Output of a DFT surrogate for known or invented materials:

Compound; Symmetry; Case; Functional; Result
monoclinic NaZr₂CH₂; #4; (3 0 1) surface; an ML model of the study of adsorption in HSE06 (starting from r2SCAN's structures); HSE06 ΔE_ads(H) -0.90 eV
tetragonal TiNb₅Sn₂; #115; (1 1 3) surface; an ML model of the study of adsorption in HSE06+D4 (starting from r2SCAN+rVV10's structures); energy of adsorption of CO from the D4-corrected HSE06 hybrid functional -3.32 eV
hexagonal V₄SiN₃; #194; (101̄0) surface; an ML model of the study of adsorption in HSE06+D4 (starting from r2SCAN's structures); S adsorption energy (HSE06+D4) -1.83 eV
triclinic YNb₂O₃; #2; (1 1 1) surface; ML-r2SCAN; meta-GGA (r2SCAN) adsorption energy for *F -2.51 eV
orthorhombic NbPd₂; #71; (0 0 1) surface; an ML model of the study of adsorption in HSE06 (starting from r2SCAN's structures); HSE06 adsorption energy of NH₃ -0.81 eV
hexagonal Mo₄GeC₂Sb₂; #187; (101̄1) surface; an ML model of the study of adsorption in HSE06 (starting from r2SCAN's structures); HSE06 ΔE_ads(H) -0.63 eV
Ca6RhAu2; Im-3m; (100) surface; ML-RPBE; ΔE_ads(H₂O) at the RPBE level -0.57 eV
orthorhombic Y₁₂Co₅Ge; #71; (1 3 0) surface; an ML model of the study of adsorption in HSE06+D4 (starting from r2SCAN+rVV10's structures); S adsorption energy (HSE06+D4) -3.88 eV
orthorhombic Cu₂SnTeS₂; #36; (1 0 0) surface; ML-RPBE; O adsorption energy (RPBE) 1.98 eV
Mn6Ge2N; P4/mmm; (112) surface; an ML model of the study of adsorption in HSE06 (starting from r2SCAN's structures); HSE06 ΔE_ads(S) -1.97 eV
trigonal GaRh₅O₉; #147; (0001) surface; an ML model of the study of adsorption in HSE06 (starting from r2SCAN's structures); HSE06 ΔE_ads(F) 0.29 eV
orthorhombic Sc₃PtSi₃; #62; (2 0 1) surface; ML-RPBE; O adsorption energy (RPBE) -2.20 eV